These calculated values have been blurred a little, so none is exact.

When Fe migration by the interstitial mechanism in ZrO2 (P21/c, monoclinic, charge 0, unpaired electrons: 2) is treated with approximate r²SCAN, the migration barrier (within the (1 0 0) plane) is 2.17 eV.
The approximate HSE value of the transition level above valence band (0/-1) for a defect pair of rhenium substituting for molybdenum and selenium substituting for sulfur (ReMo–SeS) in molybdenite (molybdenum disulphide) (P6₃/mmc) is 1.30 eV.
For a substitutional silver impurity (AgSi) in diamond cubic silicon, we find the approximate r²SCAN transition level above valence band (+1/0) to be -0.2 eV.
If you need the metastable transition level above valence band (-1/-2) for C on Si's site next to interstitial O in β-Si3N4 (P63/m) (remark: C_Si–O_i can rearrange into a lower defect), approximate r²SCAN gives about 1.24 eV.
We report the approximate r²SCAN free energy of segregation to grain boundaries for Ir dissolved in Co (hcp) at 750 K as -0.26 eV.
According to approximate r²SCAN, the segregation energy (from the interior of Si) for interstitial H at the Si₀.₅Ge₀.₅/Si(110) interface (incorporated dose: 1.19x10^14 at/cm2) (remark: the alloy is an ordered stand-in) equals 0.0 eV.
Density functional theory with approximate HSE puts the energy relative to the main interface site (in place of Ge, in the interior of Ge) for the GaAs/Ge(001) heterojunction with B replacing an interfacial Ge atom (incorporated dose: 1.55x10^14 at/cm2) at -0.02 eV.
For interstitial O next to interstitial O in alpha-quartz SiO2 (P3221), the approximate PBE0 transition level above valence band (+1/0) is 1.13 eV.
Using approximate r²SCAN, we find that the upper bound on the migration barrier (within the (0 1 0) plane) for Znᵢ diffusion in ordered Hf₀.₅Zr₀.₅O₂ (Pc, ordered ferroelectric, charge state 0) is about 1.74 eV.
Note on a defect pair of scandium substituting for zirconium and yttrium substituting for zirconium (ScZr–YZr) in m-zirconium dioxide (remark: the host may rearrange around Sc_Zr–Y_Zr(0)): binding energy (positive if they attract) (between neutral defects) with approximate HSE is 1.40 eV.
System: I-42d CuBS2(101) on R-3c Al2O3(01-12); functional: approximate r2SCAN+rVV10 with HSE06 band edges; valence offset (film less substrate): about 3.52 eV.
